Values estimated by a neural network for materials that may not exist (not first-principles results).

When Al2Sr3 (space group No. 127) is calculated with ML-r2SCAN meta-GGA, the interband contribution to ε2 at 1.25 eV is 21. We ran ML-r2SCAN meta-GGA on Ca2AuGa2 (space group C2/m) and found that its lightness in the CIE L*a*b* color space is 80.